These calculated values have been blurred a little, so none is exact

| Compound | Space group | System | Method | Remark | Result |
|---|---|---|---|---|---|
| monoclinic ZrO2 | - | complex of aluminum at a zirconium site and substitutional aluminum on the zirconium sublattice | approximate HSE06 | - | binding energy (positive if they attract) (Fermi level at the conduction band's bottom) 0.05 eV |
| silicon | - | Bi_Si-C_Si pair | approximate HSE06 | - | binding energy associated with Bi_Si(0) + C_Si(0) + e⁻ → Bi_Si–C_Si(-1) 0.3 eV |
| β-Ga2O3 | C2/m | substitutional Cl on the O site immediately neighbouring S occupying one O site | approximate HSE06 | - | binding energy (Fermi level at the conduction band's bottom) 0.12 eV |
| 4H-SiC | P63mc | Mg_Si-C_i pair | approximate HSE06 | Mg_Si–C_i(+2) can rearrange into a lower defect; Mg_Si–C_i can rearrange into a lower defect | fixed-charge binding energy for Mg_Si(0) + C_i(+2) → Mg_Si–C_i(+2) 2.58 eV |